Machine-learning estimates, not calculations

orthorhombic Fe$_3$Al$_2$Si$_4$(010) on a cubic BaTe(100) substrate / ML-estimated r2SCAN+rVV10 (remark: this method failed a lab check: work of separation) / work of separation (WoS): 0.82 J/m²
rhombohedral LiPb(01$\bar{1}$2) on a pyrite-type PdAs$_2$(110) substrate / ML-estimated r2SCAN+rVV10 / work of separation (WoS): 1.17 J/m²
trigonal Ta$_2$C(0001) on a fcc Ag(111) substrate / ML-estimated r2SCAN+rVV10 / work of separation (WoS): 3.34 J/m²
C15 NdPt$_2$(110) on a fcc Ni(110) substrate / ML-estimated r2SCAN+rVV10 / work of separation (WoS): 3.51 J/m²
hexagonal Zn(0001) on a hexagonal ZnS(0001)A substrate / ML-estimated r2SCAN+rVV10 (remark: this method failed a lab check: work of separation) / work of separation (WoS): 0.42 J/m²
orthorhombic Nb$_2$B$_3$(010) on a cubic SrTe(100) substrate / ML-estimated r2SCAN+rVV10 (remark: this method failed a lab check: work of separation) / work of separation (WoS): 1.16 J/m²
cubic YH$_2$(110) on a cubic CdF$_2$(110) substrate / ML-estimated r2SCAN+rVV10 (remark: this method failed a lab check: work of separation) / work of separation (WoS): 2.55 J/m²
orthorhombic Zr$_2$Se(010) on a cubic Nb$_3$Pt(111) substrate / ML-estimated r2SCAN+rVV10 / work of separation (WoS): 3.67 J/m²
hexagonal AuSn(10$\bar{1}$0) on a TiO$_2$(100) [P4$_2$/mnm] substrate / ML-estimated r2SCAN+rVV10 (remark: this method failed a lab check: work of separation) / work of separation (WoS): 0.49 J/m²
C2/m TaSb2(001) on P63/mmc Zr(10-11) / ML-estimated r2SCAN+rVV10 / work of separation (WoS): 3.31 J/m²
P63/mmc Er(10-11) on Fm-3m CaF2(111) / ML-estimated r2SCAN+rVV10 (remark: this method failed a lab check: work of separation) / work of separation (WoS): 0.89 J/m²
triclinic HfZrO$_4$(001) [baddeleyite (001)] on a cubic CaS(100) substrate / ML-estimated r2SCAN+rVV10 / work of separation (WoS): 0.8 J/m²
Fd-3m Si(100) on F-43m AlAs(100) / ML-estimated r2SCAN+rVV10 / work of separation (WoS): 1.79 J/m²
cubic TiC(100) on an orthorhombic Ag$_3$Sn(100) substrate / ML-estimated r2SCAN+rVV10 / work of separation (WoS): 1.52 J/m²
cubic LaSb(100) on a rhombohedral MgCN$_2$(01$\bar{1}$2) substrate / ML-estimated r2SCAN+rVV10 (remark: this method failed a lab check: work of separation) / work of separation (WoS): 0.54 J/m²
C2/m NbSb2(20-1) on I4/mmm WSi2(001) / ML-estimated r2SCAN+rVV10 / work of separation (WoS): 1.77 J/m²
I4/mcm Mo2B(101) on P6322 Ni3N(10-11) / ML-estimated r2SCAN+rVV10 / work of separation (WoS): 5.56 J/m²
α-Ti$_3$SiC$_2$(0001) on a tetragonal Ba$_2$TiSi$_2$O$_8$(110) substrate / ML-estimated r2SCAN+rVV10 (remark: this method failed a lab check: work of separation) / work of separation (WoS): 2.32 J/m²
orthorhombic BaCl$_2$(001) on an orthorhombic Ca$_2$Si(001) substrate / ML-estimated r2SCAN+rVV10 / work of separation (WoS): 1 J/m²
Fm-3m Cu(111) on I4/mcm Mo5Si3(110) / ML-estimated r2SCAN+rVV10 / work of separation (WoS): 3.5 J/m²
NiAl(110)–Nb-terminated NbB$_2$(0001) (aluminium diboride structure) interface / ML-estimated r2SCAN+rVV10 (remark: this method has passed no lab check, and failed one on pairs that react) / interfacial cleavage energy: 4.45 J/m²
hexagonal MnSb(10$\bar{1}$0) on a tetragonal Nb$_5$Si$_3$(110) substrate / ML-estimated r2SCAN+rVV10 / work of separation (WoS): 2.56 J/m²
cubic LaB$_6$(111) on an orthorhombic CaNb$_2$O$_4$(010) substrate / ML-estimated r2SCAN+rVV10 (remark: this method failed a lab check: work of separation) / work of separation (WoS): 1.03 J/m²
CuPd(110) on LaOBr(001) (matlockite structure) / ML-estimated r2SCAN+rVV10 (remark: this method failed a lab check: a work of adhesion's change between two substrates) / interfacial cleavage energy: 0.58 J/m²